Output of a DFT surrogate for known or invented materials:

ML-r2SCAN run on AgBiNiTeO6 (space group Pc, No. 7) finished: predicted energy band gap = 2.07 eV